Estimates for ideal, clean interfaces

[surrogate r²SCAN+rVV10] Immm Nb3B4(001) on P21/m TaS3(10-1): work of separation per unit area = 2.61 J m-2
[surrogate r²SCAN+rVV10] Pm-3n V3Sb(110) on P21/c As2Se3(010) (remark: this method failed a lab check: work of separation): work of separation per unit area = 3.95 J m-2
[surrogate r²SCAN+rVV10] orthorhombic Bi2TeO6(110) on orthorhombic TlI(010): work of separation per unit area = 0.48 J m-2
[surrogate r²SCAN+rVV10] Pm-3m ScRh3(111) on Amm2 BaTiO3(100) (remark: this method failed a lab check: work of separation): work of separation per unit area = 2.05 J m-2
[surrogate r²SCAN+rVV10] tetragonal Hf3Si2(110) on ZrSi2-type HfGe2(010): work of separation per unit area = 4.03 J m-2
[surrogate r²SCAN+rVV10] P-3m1 SrMg2Bi2(0001) on R-3c Fe2O3(0001): work of separation per unit area = 2.46 J m-2
[surrogate r²SCAN+rVV10] orthorhombic Y4C5(010) on tetragonal CuMnAs(001): work of separation per unit area = 2.58 J m-2
[surrogate r²SCAN+rVV10] SiC(111)A [F-43m] on rhombohedral MoS2(0001): work of separation per unit area = 1 J m-2
[surrogate r²SCAN+rVV10] orthorhombic LaGaO3(110) on monoclinic Ta2O5(100): work of separation per unit area = 1.73 J m-2
[surrogate r²SCAN+rVV10] cubic RuAl(100) on fcc Pd(100): work of separation per unit area = 4.46 J m-2
[surrogate r²SCAN+rVV10] cubic FeNi3(100) on orthorhombic SrHfO3(010) (remark: this method failed a lab check: work of separation): work of separation per unit area = 1.7 J m-2
[surrogate r²SCAN+rVV10] fcc Co(110) on hexagonal Ti5Si3(10-10): work of separation per unit area = 4.73 J m-2